ordered Nb$_{0.5}$Ta$_{0.5}$O$_2$ (space group P2/c), T/K = 300 | ML-r²SCAN | lattice contribution to thermal conductivity in the isotopically pure limit 11 W m⁻¹ K⁻¹